Machine-learning estimates, not calculations

HfGeTe$_{4}$ (010) (Cmc2$_{1}$) with a Ta (110) (Im-3m) overlayer / ML-predicted r2SCAN+rVV10 (remark: this method failed a lab check: work of separation) / ideal work of separation 1.99 J m-2
BaZnO$_{2}$ (10-12) (P3$_{1}$21) with an YB$_{6}$ (110) (Pm-3m) overlayer / ML-predicted r2SCAN+rVV10 (remark: this method failed a lab check: work of separation) / ideal work of separation 2.13 J m-2
P4/nmm LaSF(101) on I-42d CdSnP2(110) / ML-predicted r2SCAN+rVV10 / ideal work of separation 0.87 J m-2
BaTiO$_{3}$ (110) (P4mm) with a Ca (110) (Fm-3m) overlayer / ML-predicted r2SCAN+rVV10 (remark: this method failed a lab check: work of separation) / ideal work of separation 1.97 J m-2
Ni(111) on Ni2B(101) (CuAl2 structure) / ML-predicted r2SCAN+rVV10 (remark: this method has passed no lab check, and failed one on pairs that react) / ideal work of separation 4.22 J m-2
HfS$_{2}$ (0001) (P-3m1) with a Pd$_{2}$B (110) (Pnnm) overlayer / ML-predicted r2SCAN+rVV10 (remark: this method failed a lab check: work of separation) / ideal work of separation 0.91 J m-2
V$_{3}$Sn (100) (Pm-3n) with a Mo$_{3}$Al$_{2}$C (100) (P4$_{1}$32) overlayer / ML-predicted r2SCAN+rVV10 / ideal work of separation 4.87 J m-2
Ga (010) on Ta$_{2}$Si (101) / ML-predicted r2SCAN+rVV10 (remark: this method has passed no lab check, and failed one on pairs that react) / ideal work of separation 3.06 J m-2
Fm-3m CaSe(100) on Fm-3m K2PdCl6(100) / ML-predicted r2SCAN+rVV10 / ideal work of separation 0.25 J m-2
P42/mnm RuO2(100) on Pm-3m ZrRu(110) / ML-predicted r2SCAN+rVV10 / ideal work of separation 5.08 J m-2
BaWO$_{4}$ (112) (I4$_{1}$/a) with a NbGa$_{3}$ (001) (I4/mmm) overlayer / ML-predicted r2SCAN+rVV10 (remark: this method failed a lab check: work of separation) / ideal work of separation 0.86 J m-2
YSi$_{2}$ (11-20) (P6/mmm) with a Pd$_{7}$Se$_{4}$ (010) (P2$_{1}$2$_{1}$2) overlayer / ML-predicted r2SCAN+rVV10 / ideal work of separation 2.58 J m-2